Machine-learning estimates, not calculations

Calculations on the Si-terminated CoSi (111)–Pd (111) interface with surrogate r2SCAN+rVV10 (remark: this method has passed no lab check, and failed one on pairs that react) yield an ideal work of separation (W_sep) of 3.98 J m-2. Calculations on Tm (0001) [P6₃/mmc] grown on Cu₃Al (021) [Pmmn] with surrogate r2SCAN+rVV10 yield a separation work of 3.2 J m-2. Calculations on IrO₂ (100) [P4₂/mnm] grown on Ag₂F (011̄1) [P3̄m1] with surrogate r2SCAN+rVV10 yield a separation work of 1.7 J m-2. With surrogate r2SCAN+rVV10, we obtain for CsH (100) [Fm3̄m] grown on CdTe (110) [F4̄3m] a separation work of 0.25 J m-2. Calculations on Nb (110) [Im3̄m] grown on BeO (112̄0) [P6₃mc] with surrogate r2SCAN+rVV10 (remark: this method failed a lab check: work of separation) yield a separation work of 1.28 J m-2. With surrogate r2SCAN+rVV10, we obtain for TaP (001) [I4₁md] grown on ZnSnAs₂ (110) [I4̄2d] (remark: this method failed a lab check: work of separation) a separation work of 3.13 J m-2. Calculations on FeNi (001) [P4/mmm] grown on SrZnF₄ (001) [I4₁/a] with surrogate r2SCAN+rVV10 (remark: this method failed a lab check: work of separation) yield a separation work of 1.17 J m-2. With surrogate r2SCAN+rVV10, we obtain for Pt(111) on Mo2C(111) (ζ-Fe2N structure) (remark: this method has passed no lab check, and failed one on pairs that react) an ideal work of separation (W_sep) of 4.02 J m-2. With surrogate r2SCAN+rVV10, we obtain for the Co-terminated CoSi (111)–Al (111) interface (remark: this method has passed no lab check, and failed one on pairs that react) an ideal work of separation (W_sep) of 2.69 J m-2. With surrogate r2SCAN+rVV10, we obtain for ScB₁₂ (110) [Fm3̄m] grown on RbLuO₂ (101̄4) [R3̄m] (remark: this method failed a lab check: work of separation) a separation work of 1.5 J m-2. With surrogate r2SCAN+rVV10, we obtain for MgSiAs₂ (001) [I4̄2d] grown on K₂Te (110) [Fm3̄m] a separation work of 0.58 J m-2. With surrogate r2SCAN+rVV10, we obtain for ZrB₁₂ (110) [Fm3̄m] grown on ZrCoBi (110) [F4̄3m] (remark: this method failed a lab check: work of separation) a separation work of 3.1 J m-2. Calculations on TaN (101̄1) [P6̄2m] grown on Si (100) [Fd3̄m] with surrogate r2SCAN+rVV10 (remark: this method failed a lab check: work of separation) yield a separation work of 2.53 J m-2. With surrogate r2SCAN+rVV10, we obtain for In (101) [I4/mmm] grown on NdMg₂ (110) [Fd3̄m] a separation work of 1.83 J m-2. Calculations on V₂AlC (0001) [P6₃/mmc] grown on YH₂ (111) [Fm3̄m] with surrogate r2SCAN+rVV10 yield a separation work of 2.57 J m-2. Calculations on Ru (101̄0) [P6₃/mmc] grown on SnF₄ (001) [I4/mmm] with surrogate r2SCAN+rVV10 (remark: this method failed a lab check: work of separation) yield a separation work of 0.72 J m-2.